Estimates for ideal, clean interfaces

Formula; Functional; Work of separation W_sep [J m⁻²]
BaF2(110) (Fm-3m) on a TiNiSn(110) (F-43m) substrate; ML-r²SCAN+rVV10; 1.06